Estimated by a model fitted to DFT

At the ML-predicted r2SCAN+rVV10 level, hexagonal Be(0001) covered by tetragonal TaO<sub>2</sub>(100) shows a work of separation of 1.68 J/m².
According to ML-predicted r2SCAN+rVV10, tetragonal AlGaAs<sub>2</sub>(001) [zincblende (100)] covered by FeB-type ZrGe(110) (remark: this method failed a lab check: work of separation) has a work of separation of 1.47 J/m².
At the ML-predicted r2SCAN+rVV10 level, tetragonal Si<sub>3</sub>Ge(112) [diamond structure (110)] covered by tetragonal TiH<sub>2</sub>(112) (remark: this method failed a lab check: work of separation) shows a work of separation of 2.02 J/m².
At the ML-predicted r2SCAN+rVV10 level, C2/m Ta2Te3(20-1) on P63/mmc ZrNi3(0001) shows a work of separation of 1.44 J/m².
At the ML-predicted r2SCAN+rVV10 level, Fm-3m HfN(100) on Fm-3m Co2MnGa(110) shows a work of separation of 3.06 J/m².
At the ML-predicted r2SCAN+rVV10 level, scheelite-type ZrGeO<sub>4</sub>(112) covered by cubic RbCl(110) shows a work of separation of 0.61 J/m².
According to ML-predicted r2SCAN+rVV10, Fm-3m HoTe(100) on P-3m1 Sm2O2Se(01-11) (remark: this method failed a lab check: work of separation) has a work of separation of 0.86 J/m².
At the ML-predicted r2SCAN+rVV10 level, cubic BaF<sub>2</sub>(111) covered by SiC(110) [F-43m] shows a work of separation of 1.16 J/m².
According to ML-predicted r2SCAN+rVV10, α-GaGeTe(0001) covered by hexagonal Zr(10-10) (remark: this method failed a lab check: work of separation) has a work of separation of 1.74 J/m².
At the ML-predicted r2SCAN+rVV10 level, pyrochlore Bi<sub>2</sub>Ir<sub>2</sub>O<sub>7</sub>(110) covered by B2 TiRe(110) shows a work of separation of 4.4 J/m².
According to ML-predicted r2SCAN+rVV10, trigonal Ti<sub>2</sub>O(0001) covered by hexagonal LiPd(10-11) has a work of separation of 3.61 J/m².
According to ML-predicted r2SCAN+rVV10, trigonal MgI<sub>2</sub>(0001) covered by C15 YNi<sub>2</sub>(100) (remark: this method failed a lab check: work of separation) has a work of separation of 0.33 J/m².
According to ML-predicted r2SCAN+rVV10, tetragonal BaCu<sub>2</sub>O<sub>2</sub>(100) covered by tetragonal Sn(100) (remark: this method failed a lab check: work of separation) has a work of separation of 0.88 J/m².
At the ML-predicted r2SCAN+rVV10 level, I4/mcm Cr5B3(001) on P-4m2 Si3Ge(110) [diamond structure (100)] (remark: this method failed a lab check: work of separation) shows a work of separation of 4.64 J/m².
According to ML-predicted r2SCAN+rVV10, orthorhombic Sb<sub>2</sub>S<sub>3</sub>(100) covered by monoclinic HfTe<sub>3</sub>(001) (remark: this method failed a lab check: work of separation) has a work of separation of 0.26 J/m².
At the ML-predicted r2SCAN+rVV10 level, spinel ZnCr<sub>2</sub>O<sub>4</sub>(100) covered by hexagonal TiB<sub>2</sub>(10-12) (remark: this method failed a lab check: work of separation) shows a work of separation of 4 J/m².